Rough figures, taken from calculations and perturbed at random

ordered Hf0.5Zr0.5O2 (Pc), O–H defect pair (O_i–H_i), ordered arrangement of the alloy atoms
functional: approximate HSE
(+/-) defect level above the top of the valence band: 2.04 eV

GaN, F–P defect pair (F_i–P_N)
functional: approximate HSE
(+/-) defect level above the top of the valence band: 1.45 eV

InP, P–P defect pair (PIn–PIn)
functional: approximate HSE
(0/2-) defect level above the top of the valence band: 1.31 eV

alpha-quartz SiO2 (P3221), B on Si's site next to a vacancy of O
functional: approximate HSE
(+/0) defect level above the top of the valence band: 4.35 eV

alpha-Al2O3, Zr–Hf defect pair (ZrAl–HfAl)
functional: approximate HSE
(-/2-) defect level above the top of the valence band: 7.7 eV

monoclinic ZrO2 (P21/c), Ca on Zr's site next to La on Zr's site
functional: approximate HSE
remark: the host may rearrange around Ca_Zr–La_Zr(+2); the host may rearrange around Ca_Zr–La_Zr(0)
(2+/0) defect level above the top of the valence band: 0.37 eV

Si, In–Au defect pair (InSi–AuSi)
functional: approximate HSE
(-/2-) defect level above the top of the valence band: 0.89 eV

m-HfO2, Ta–Mg defect pair (TaHf–MgHf)
functional: approximate HSE
remark: the host may rearrange around Mg_Hf–Ta_Hf(+1)
(+/-) defect level above the top of the valence band: 1.06 eV

wurtzite AlN (P63mc), Mg on Al's site next to a vacancy of N
functional: approximate HSE
(2+/+) defect level above the top of the valence band: 1.19 eV

beta-Si3N4 (P6_3/m), O–Al defect pair (O_i–Al_Si)
functional: approximate HSE
(0/-) defect level above the top of the valence band: 0.73 eV

tetragonal SrTiO3 (I4/mcm), H–Al defect pair (H_i–Al_Ti)
functional: approximate HSE
remark: sensitive to the host's soft mode; the perfect host can distort, which the reference lacks
(+/0) defect level above the top of the valence band: 0.28 eV

4H-SiC (P63mc), Cl on C's site next to P on C's site
functional: approximate HSE
(0/-) defect level above the top of the valence band: 2.87 eV

CaF2 (Fm-3m), Y–O defect pair (YCa–OF)
functional: approximate HSE
remark: the host may rearrange around O_F–Y_Ca(-2)
(0/2-) defect level above the top of the valence band: 9.6 eV

monoclinic Ga2O3, Mg–Cl defect pair (MgGa–ClO)
functional: approximate HSE
(+/0) defect level above the top of the valence band: 0.16 eV

HfSiO4 (I41/amd), F on O's site next to a vacancy of O
functional: approximate HSE
(-/2-) defect level above the top of the valence band: 6.09 eV

h-BN, Mg–Al defect pair (MgB–AlB)
functional: approximate HSE
remark: Al_B–Mg_B(0) has rearranged away from the named sites; Al_B–Mg_B(-1) is lower with its parts further apart
(0/-) defect level above the top of the valence band: 2.22 eV

bixbyite In2O3 (Ia-3), N on O's site next to interstitial F
functional: approximate HSE
remark: N_O–F_i can rearrange into a lower defect
(-/2-) defect level above the top of the valence band: 2.13 eV

InGaZnO4 (P2/m), Al on Zn's site next to a vacancy of O, an ordered alloy
functional: approximate HSE
(3+/+) defect level above the top of the valence band: 2.73 eV

rutile SnO2 (P4_2/mnm), Zn–Zn defect pair (ZnSn–ZnSn)
functional: approximate HSE
remark: the host may rearrange around Zn_Sn–Zn_Sn(-1); the host may rearrange around Zn_Sn–Zn_Sn(-2)
(-/2-) defect level above the top of the valence band: 1.64 eV

rhombohedral LaAlO3, N–N defect pair (NO–NO)
functional: approximate HSE
(+/0) defect level above the top of the valence band: 2.76 eV

rutile GeO2, vacancy–Si defect pair (VGe–SiGe)
functional: approximate HSE
remark: the host may rearrange around Si_Ge–v_Ge(0); Si_Ge–v_Ge can rearrange into a lower defect
(0/2-) defect level above the top of the valence band: 1.82 eV

cubic Y2O3 (Ia-3), Hf–Al defect pair (HfY–AlY)
functional: approximate HSE
(0/-) defect level above the top of the valence band: 5.21 eV